{"formula": "In2PtSe12", "sg": "P213", "xc": "ML-HSE06", "predicted band-gap energy [eV]": 1.57}